| Formula | Space group | Theory | Remark | Highest phonon wavenumber at q = 0 (without LO–TO splitting) [cm-1] |
|---|---|---|---|---|
| BaMgF4 | Cmc21 | ML-r2SCAN+rVV10 | without LO-TO splitting | 529 |
| Bi1 Cs1 O4 Si1 | I-43m | ML-r2SCAN+rVV10 | without LO-TO splitting | 996 |
| Cr3 Cu2 Ga1 Te8 | R-3m | ML-r2SCAN+rVV10 | without LO-TO splitting | 240 |
| Ga2 Rh1 | Cmce | ML-r2SCAN meta-GGA | without LO-TO splitting | 254 |
| Ag1 Cr1 Hf1 Se4 | Imma | ML-r2SCAN meta-GGA | without LO-TO splitting | 266 |
| Ni21Al2B6 | Fm-3m | ML-r2SCAN meta-GGA | without LO-TO splitting | 578 |
| Cu1 F29 Mg2 Sb3 Sr4 | P1 | ML-r2SCAN meta-GGA | without LO-TO splitting | 666 |
| K6Zn3GeSb3H4 | P21/m | ML-r2SCAN meta-GGA | without LO-TO splitting | 1769 |
| KCu7In8S16 | I-4 | ML-r2SCAN meta-GGA | without LO-TO splitting | 339 |
| Mg5Te4Se | R3m | ML-r2SCAN+rVV10 | without LO-TO splitting | 311 |
| Co1 Mo1 O6 Pb2 | C2/m | ML-r2SCAN+U | without LO-TO splitting | 778 |
| Ge1 S3 Zn2 | C2 | ML-r2SCAN meta-GGA | without LO-TO splitting | 353 |
| Ga4 O8 Ra1 Sr1 | Imm2 | ML-r2SCAN meta-GGA | without LO-TO splitting | 791 |
| As3 S6 Tb1 | P2_1/m | ML-r2SCAN+rVV10 | without LO-TO splitting | 385 |
| Ag2 F6 Hf1 | P-62m | ML-r2SCAN meta-GGA | without LO-TO splitting | 502 |
| Ni9 V2 Zn1 | P4/mmm | ML-r2SCAN meta-GGA | without LO-TO splitting | 323 |
| CoC8O4F4·4H2O | P-1 | ML-r2SCAN+U | without LO-TO splitting | 3400 |
| B1 In7 Se20 | Cm | ML-r2SCAN+rVV10 | without LO-TO splitting | 536 |
| Ba2GeSbN | C2221 | ML-r2SCAN meta-GGA | without LO-TO splitting | 744 |
| As2 Fe2 O8 Zn1 | P4bm | ML-r2SCAN+U | without LO-TO splitting | 902 |
| Ba2 La2 Se5 | Cmcm | ML-r2SCAN+rVV10 | without LO-TO splitting | 190 |
| Mn1 Si2 Te4 | C2/m | ML-r2SCAN+rVV10 | without LO-TO splitting | 377 |
| C2H5RbN3O3PS2 | P-1 | ML-r2SCAN+rVV10 | without LO-TO splitting | 3531 |
| Cr1 Cu1 Se2 | P6_3mc | ML-r2SCAN+rVV10 | without LO-TO splitting | 303 |
| Ca1 Ga1 N3 Zr1 | Cc | ML-r2SCAN meta-GGA | without LO-TO splitting | 747 |
| O6 Sb1 Ta2 | P-3m1 | ML-r2SCAN meta-GGA | without LO-TO splitting | 776 |
| As7 Be1 Na7 P16 Zn30 | R-3m | ML-r2SCANh | without LO-TO splitting | 385 |
| Ga6 H4 Li1 Na1 O12 | P2/c | ML-r2SCAN meta-GGA | without LO-TO splitting | 3166 |
| K2EuNb6F18 | R-3 | ML-r2SCAN meta-GGA | without LO-TO splitting | 575 |
| Ag2 Hf1 O5 Ti1 | Cmcm | ML-r2SCAN+U | without LO-TO splitting | 801 |
| La2H2I3Cl | P3m1 | ML-r2SCAN+rVV10 | without LO-TO splitting | 991 |
| CsH11C15N3O | P1 | ML-HSE06 hybrid DFT | without LO-TO splitting | 3361 |